BiPd$_7$ in Fm-3m, cubic by ML-r²SCAN => absorption cross section per unit volume of a small sphere in water from 400 to 700 nm 15.6 μm²/μm³
Sr2Pt3AuSb4 in P-4m2 by ML-r²SCAN => absorption cross section per unit volume of a small sphere in water from 400 to 700 nm 21.2 μm²/μm³
AuRhSn$_3$Cu$_3$In$_{16}$ in Cm, monoclinic by ML-r²SCAN => absorption cross section per unit volume of a small sphere in water from 400 to 700 nm 8.65 μm²/μm³
La$_6$O in C2/m, monoclinic by ML-r²SCAN => absorption cross section per unit volume of a small sphere in water from 400 to 700 nm 18.1 μm²/μm³
Al$_6$Au$_2$Pt in Immm, orthorhombic by ML-r²SCAN => absorption cross section per unit volume of a small sphere in water from 400 to 700 nm 36.8 μm²/μm³
La6Y7Ga21NiSn9 in I-4m2 by ML-r²SCAN => absorption cross section per unit volume of a small sphere in water from 400 to 700 nm 12.6 μm²/μm³
Cu$_{10}$ZnSi in P2/c, monoclinic by ML-r²SCAN => absorption cross section per unit volume of a small sphere in water from 400 to 700 nm 24.3 μm²/μm³
Al$_2$YBa$_2$P$_4$ in C2/m, monoclinic by ML-r²SCAN+rVV10 => absorption cross section per unit volume of a small sphere in water from 400 to 700 nm 6.13 μm²/μm³